Rough figures, taken from calculations and perturbed at random.

Q: What is the approximate r2SCAN lowest energy found relative to the nearest pair (charge +1, 3.56 Å apart) for N on O's site next to a vacancy of O in monoclinic HfO2 (P21/c)? A: 0.67 eV.
If you need the binding energy (positive if they attract) (between neutral defects) for a La–vacancy defect pair (La(Sr)–V(Sr)) in antiferrodistortive strontium titanate (remark: sensitive to the host's soft mode; the perfect host can distort, which the reference lacks; the host may rearrange around v_Sr(0)), approximate HSE06 gives about 2.34 eV.
The entry for the cubic C(111)/α-BiNbO₄(110) interface records the approximate r²SCAN+rVV10 work of separation as 1.40 J/m².
For the partition energy (inside In0.5Ga0.5As less inside InP) for Sc substituting for Ga or In at the In₀.₅Ga₀.₅As/InP(001) interface (1.43×10¹⁴ per cm²), the approximate HSE06 value is about 0.28 eV.
As for substitutional Sb on the P site at the In₀.₅Al₀.₅P/In₀.₅Ga₀.₅P(001) interface (1.55×10¹⁴ per cm²), the partition energy (inside In0.5Al0.5P less inside In0.5Ga0.5P) with approximate HSE06 comes out at about 0.10 eV.
The entry for an oxygen–zirconium divacancy (V(O)–V(Zr)) in ordered Hf₀.₅Zr₀.₅O₂ (Pc, monoclinic, an ordered alloy) (remark: the host may rearrange around v_O–v_Zr(0)) records the approximate HSE06 metastable transition level below conduction band (0/-1) as 3.5 eV.
If approximate r2SCAN is used for substitutional Te on the As site at the In₀.₂₅Ga₀.₇₅As/GaAs(001) interface (1.56×10¹⁴ per cm²), the resulting energy relative to the main interface site (in place of As, in the second atomic layer of GaAs) is 0.03 eV.
For a system consisting of the Sc₅Sn₃/6H-SiC(000-1) interface (remark: this method failed its lab check), the approximate r²SCAN with HSE06 band edges electron barrier is 0.54 eV.
Question: For the Si₀.₅Ge₀.₅/Si(110) heterojunction with Al on an interfacial Ge or Si site (1.19×10¹⁴ per cm²) (remark: the alloy is an ordered stand-in), what is the energy relative to the main interface site (in place of Ge, in the first atomic layer of Si0.5Ge0.5) in approximate r2SCAN? Answer: about 0.01 eV.
Question: For a Mg–Se defect pair (Mg(Ga)–Se(As)) in cubic gallium arsenide, what is the lowest energy found relative to the nearest pair (charge 0, 4.7 Å apart) in approximate r2SCAN? Answer: about 0.42 eV.
Method: approximate HSE06; property: binding energy (positive if they attract) (between neutral defects); structure: an O–H defect pair (O(S)–Hᵢ) in 2H-molybdenum disulfide (P6₃/mmc, hexagonal); value: about 1.06 eV.
For Se substituting for As or P at the In₀.₅Ga₀.₅P/GaAs(001) interface (1.56×10¹⁴ per cm²), the energy relative to the main interface site (in place of P, in the interior of In0.5Ga0.5P) at the approximate HSE06 level of theory is 0.0 eV.
System: C on Al's site next to Ga on Al's site in α-Al2O3 (R-3c); functional: approximate PBE0; transition level above valence band (+3/+2): about 0.34 eV.
